# ML estimates for possibly hypothetical materials (not simulated directly)

[an ML model of a dielectric-dependent hybrid + SOC] β-AlGa0.5In0.5O3/β-Ga0.5Al1.5O3 heterojunction grown on β-Al0.25Ga1.75O3(001) (remark: this method failed a lab check): conduction band offset (second layer relative to the first layer) = 1.18 eV
[ML-r²SCAN+rVV10] SrSnP2 (space group I-42d), Sr and Sn on each other's sites, charge: 0: E_f (close antisite pair) = 2.59 eV